Approximate values: calculated results with some random noise added.

With the approximate r2SCAN+rVV10 with HSE06 band edges functional, the ΔE_v (BaZrO3 relative to SnO) for the BaZrO3 (100)/SnO (001) interface works out to about -2.4 eV.
The highest transition state energy for dopant hopping that approximate HSE06 hybrid DFT assigns to N-vacancy-assisted migration of N-site C in aluminium nitride (P63mc, wurtzite, doubly positive) is 2.1 eV.
Next is Fe diffusing interstitially in aluminum(III) oxide (C2/m, θ-phase, singly positive, unpaired electrons: 3), where approximate r2SCAN meta-GGA puts the migration barrier ΔE_m in all three dimensions (upper limit) at 2.38 eV.
For a system consisting of P diffusing interstitially in lanthanum sesquioxide (P-3m1, hexagonal, net charge +5) (remark: The lowest form's or the saddle's largest moves, in the smaller cell and then in HSE06, add up to over 0.8 Å, so HSE06's value is less sure), the approximate HSE06 hybrid DFT migration energy in the (0 0 1) plane is about 2.12 eV.
The value we adopt for the approximate HSE06 hybrid DFT E_m (3D) of Ti diffusing interstitially in magnesium monoxide (Fm-3m, rock-salt, net charge +4) (remark: In r2SCAN another form that isn't compact lies up to 0.3 eV below the one that the barrier counts from) is about 2.32 eV.
Approximate r2SCAN meta-GGA migration barrier ΔE_m in all three dimensions (upper limit) for Mn diffusing interstitially in gallium mononitride (P63mc, wurtzite, doubly positive, unpaired electrons: 5): about 1.5 eV.
Q: What is the approximate r2SCAN+rVV10 work of separation for LuNbO4 (22-1) grown on SnSe (100) [Pnma]? A: about 0.75 J/m^2.
This section concerns S incorporated on the N sublattice at the In0.25Ga0.75N-on-GaN(0001) interface (2.85·10¹⁴ at./cm²), whose energy at the N site in bulk In0.25Ga0.75N relative to the main interface site in approximate r2SCAN meta-GGA is 0.16 eV.
Using approximate HSE06 + spin-orbit coupling, we find that the change in electron Schottky barrier height for substitutional B on Si site 1 of plane 4, with 4 Si nearest neighbors, in wide sample 1 of an amorphous Ti0.50Si0.50 contact to Si is about 0.3 eV.
The ΔE_c (HfNI relative to ZrNBr) that approximate r2SCAN+rVV10 with HSE06 band edges assigns to the HfNI/ZrNBr vdW heterojunction is 0.13 eV.
According to approximate r2SCAN+rVV10 with HSE06 band edges, the ΔE_c (SnS2 relative to GeH) for the SnS2/GeH vdW heterojunction (remark: unreliable, as it has next to no gap) equals about -1.73 eV.
At the approximate HSE06 hybrid DFT level, the (+1/0) defect level above the top of the valence band for a pair made of a substitutional Li impurity at the Al site and a substitutional Sc impurity at the Al site in w-aluminium nitride is about 0.28 eV.
The approximate r2SCAN (VASP, relaxed) value of the impurity segregation energy from the bulk for S for Si in plane 2 (site 2, with 1 Ti and 4 Si as neighbours) at a contact of amorphous Ti0.50Si0.50 on Si, sample 26 is about -1.54 eV.
According to approximate HSE06 hybrid DFT, the (0/-1) defect level above the top of the valence band for a pair made of a Ge vacancy and the Li interstitial in diamond-cubic germanium (remark: the atom fills the vacancy) equals -0.09 eV.
In the case of a pair made of a substitutional Be impurity at the Al site and a substitutional Mg impurity at the Al site in wurtzite aluminium nitride, the (-1/-2) defect level below the bottom of the conduction band from approximate HSE06 hybrid DFT is about 3.90 eV.
Approximate r2SCAN meta-GGA partitioning energy (bulk In0.5Ga0.5As minus bulk InP) for Te_As or Te_P at the In0.5Ga0.5As/InP(001) interface (1.43·10¹⁴ at./cm²): about -0.18 eV.
